# ML estimates for known or invented materials (not calculations)

amorphous Si62Mo28La10 oxide by ML-r2SCAN with HSE06's shift (remark: a learned potential made the glass; this method failed a lab check) -> predicted band gap energy by the Tauc method 4.36 eV
amorphous Se0.37Te0.36Zr0.27 by ML-r2SCAN with HSE06's shift (remark: a learned potential made the glass; this method failed a lab check) -> predicted band gap energy by the Tauc method 1.21 eV